Machine-learning estimates, not calculations

According to ML-r2SCAN+rVV10, Pnma Fe3C(010) on P-31c Ti6O(0001) has a work of separation of 4.7 J/m². According to ML-r2SCAN+rVV10, the TiAl (101)/NiGe (210) interface (remark: this method has passed no lab check, and failed one on pairs that react) has a work of separation of 2.8 J/m².